CaGeN₂(101) with an Ir(111) overlayer / ML-r²SCAN+rVV10 (remark: this method failed a lab check) / work of separation 2.18 J/m²
amorphous Sr₀.₅₁Si₀.₃₂Ta₀.₁₇O₁.₂₅N₀.₂₂ / ML-HSE06 (remark: a learned potential made the glass) / estimated gap with tail states 4.28 eV
amorphous Ta₂O₅-SiO₂ (molar ratio 60:40) / ML-r²SCAN+rVV10 (remark: a learned potential made the glass) / Young's modulus 83 GPa
Mn2GeO5 in C2/c, (100) surface / ML-r²SCAN+U / ionization potential 6.29 eV
NpCuTlS₃ in Cmcm, interstitial S / ML-r²SCAN with HSE06 band edges (remark: further charges may be stable) / transition level above valence band (+1/0) 0.42 eV
Mo₅V₄Ba in P4/mmm / ML-r2SCAN / bulk modulus 117 GPa
Cu₂Pd₅Sr₂Sb in P4/mbm / ML-r2SCAN / plasma frequency 3.20 eV
boron oxide in Pnma / ML-DD-r²SCANH with spin-orbit coupling / estimated band gap 11.18 eV
YIr on GaAs(001) / ML-r²SCAN with HSE06 band edges (remark: this method failed a lab check) / electron barrier 0.32 eV
SbPtSe in P2₁3, (100) facet / ML-BEEF-vdW, on RPBE's structures / adsorption energy of O by BEEF-vdW 1.56 eV
In₀.₃₇₅Al₀.₆₂₅P₀.₉₃₇₅Sb₀.₀₆₂₅–MgSe heterointerface on InP(001) / ML-HSE06 + spin-orbit coupling (remark: this method failed a lab check) / hole barrier from the first layer into the second 1.53 eV
aluminum, dilute As impurity / ML-r2SCAN / heat of solution from its element 0.78 eV
C₂₀H₁₄CdO₁₀ in P1̄, (1̄11) facet, from the bulk band edges / ML-r2SCAN / ionization potential 6.16 eV
Au₃RhPtNi₃Co₄ in Pmmn / ML-r2SCAN / shear modulus 63 GPa
amorphous Al₂O₃-SiO₂-CaO (molar ratio 40.8:32.4:26.8) / ML-r²SCAN with HSE06's shift (remark: a learned potential made the glass; this method failed a lab check) / estimated Tauc gap 5.98 eV
zirconium molybdate in C2/c / ML-r²SCAN+rVV10 / formation energy -2.57 eV per atom
Sn₃GaPt₂ in R3̄m / ML-r2SCAN / bulk modulus 106 GPa
HfLi₂TeO₆ in Pnn2 / ML-r2SCAN / formation energy -2.32 eV per atom
SnGaSrH in P3m1, Li-for-Sr substitution / ML-r²SCAN with HSE06 band edges (remark: further charges may be stable) / transition level above valence band (0/-1) 0.01 eV
Sr2Rh2Sn in C2/c / ML-HSE06 / estimated band gap 0.00 eV
Fe₆LaGe₄ in P6̄m2 / ML-r2SCAN / estimated band gap 0.00 eV
In/3C-SiC(001) Schottky junction / ML-r²SCAN with HSE06 band edges (remark: this method failed a lab check) / electron barrier 0.50 eV
FeCrV₂Ca₂O₁₀ in P1̄ / ML-r²SCAN+U and HSE06 / electronic permittivity 4.22
Ti12Zn3Ga in P4/mmm / ML-r2SCAN (remark: without LO-TO splitting) / highest zone-center phonon frequency 302 cm⁻¹
ordered Mg₀.₅Zn₀.₁₂₅Cd₀.₃₇₅Se in P1̄, Se diffusing interstitially, path: the easiest / ML-r²SCAN+rVV10 on a learned potential's paths / migration barrier 0.43 eV
AuIr₂Sc₄ in R3̄m, neutral vacancy on the Sc sublattice, at the Sc-rich extreme / ML-r2SCAN / formation energy 2.21 eV
CaSiO3 in P-1, F on O's site / ML-r²SCAN with HSE06 band edges (remark: further charges may be stable) / transition level above valence band (0/-1) 5.21 eV
amorphous Ti32Si29W21Zn18 oxide / ML-r2SCAN (remark: a learned potential made the glass) / static dielectric constant 11.0
zinc metasilicate in R3̄, interstitial Zn, at the chemical potential limit most favorable to the defect / ML-r²SCAN with HSE06 band edges (remark: further charges may be stable) / formation energy with Fermi level in mid gap 2.54 eV
Mg₂La/AlGaSb₂(001) Schottky junction / ML-r2SCAN / interface energy -1.00 J/m²
CoTaSi₂ in Pnnm / ML-r²SCAN, quasi-harmonic to first order / mean linear thermal expansion at 300 K by r2SCAN 7.3 10⁻⁶/K
ordered CsAgTe₀.₂₅Se₀.₇₅ in C2/m, carriers: both / ML-HSE06 with spin-orbit coupling where it matters, averaged at 300 K, over all directions / mean hole mass in HSE06 0.68 mₑ